These calculated values have been blurred a little, so none is exact

Formula	Space group	Case	Method	Remark	Result
θ-Al2O3	-	nitrogen on the oxygen site beside a F_O substitution	approximate HSE06	-	location of ε(+1/0) above the valence band edge 1.64 eV
β-Si3N4	-	1NN complex of B substituting for Si with C substituting for Si	approximate HSE06	-	E(+1/0) − E_VBM 0.55 eV
hexagonal La2O3	P-3m1	Ge on La's site next to Si on La's site	approximate HSE06	-	transition level for 0/-2 relative to the VBM 4.32 eV
Si2N2O	Cmc21	single Al atom replacing Si adjacent to the H interstitial	approximate HSE06	-	ε(0/-2) referenced to the valence band edge 4.87 eV
hafnon, HfSiO4	-	one F atom in place of a host O atom and the O vacancy on neighbouring sites	approximate HSE06	-	ε(-2/-3) above the valence band maximum 7.18 eV
HfO2	Pca21	Si_Hf-O_i complex	approximate HSE06	-	thermodynamic +1/0 level above the valence band 1.27 eV
zinc-blende AlAs	F-43m	Be substituting for Al paired with an As vacancy	approximate HSE06	the host may rearrange around Be_Al–v_As(-2)	thermodynamic charge transition level (-1/-2) from the valence band 2.11 eV
anatase TiO2	I41/amd	vacancy on the O sublattice adjacent to Y at a site normally held by Ti	approximate HSE06	Y_Ti–v_O(+1) is lower with its parts further apart	(+2/+1) level measured from the valence band maximum 0.93 eV